Machine-learning estimates, not calculations

{"formula": "monoclinic hafnia", "case": "Nᵢ-Ca(Hf)", "xc": "ML-hybrid DFT (HSE06)", "remark": "shallow levels aren't counted", "transition level above valence band (+3/+1) [eV]": 0.55}